Machine-learning estimates, not calculations

| compound | method | remark | work of separation [J/m²] |
|---|---|---|---|
| film of ScGe(111) (Cmcm) on CaGeN₂(110) (I4̄2d) | ML-estimated r2SCAN+rVV10 | this method failed a lab check: work of separation | 1.49 |